Surrogate-model predictions

* rhombohedral ZnTiO3 (10-14) on a cubic C (100) substrate: ML-r²SCAN+rVV10 work of separation 1.83 J/m²
* P6/mmm NbB2(10-11) on Fm-3m Pt(110): ML-r²SCAN+rVV10 work of separation 4.16 J/m²